Learned estimates of DFT results

ML-r²SCAN+rVV10 with HSE06 band edges gives a Fm-3m Ag(100)/Aea2 Si$_{2}$CN$_{4}$(100) stack (remark: this method failed a lab check) an electron barrier height of 3.43 eV.